These calculated values have been blurred a little, so none is exact

According to approximate HSE06, a nearest-neighbor pair of Nb at a Hf site and Mg on the Hf site in monoclinic HfO2 has a ε(-2/-3) above the valence band maximum of 4.72 eV.